Estimates, from a fitted model

Columns: ML-estimated elastic constant C13 [gigapascals]; ML-estimated melting temperature [kelvins]; ML-estimated heat of formation [eV/atom]; ML-estimated Debye temperature [K]
La$_{0.75}$Eu$_{0.25}$PO$_4$ is 72 1700 -3.34 450